Calculated results with some random noise added

With approximate HSE06, we obtain for the In_Ga-Mn_Ga pair in wurtzite GaN a transition level above valence band (0/-1) of 1.15 eV.